Estimated by a model fitted to DFT

{"formula": "TaAs(001) with a Nb₅N₆(101̄2) overlayer", "xc": "estimated r2SCAN+rVV10", "work of separation [J/m²]": 3.92}
{"formula": "BaMg₂P₂(101̄1) with a hexagonal BN(0001) overlayer", "xc": "estimated r2SCAN+rVV10", "work of separation [J/m²]": 0.34}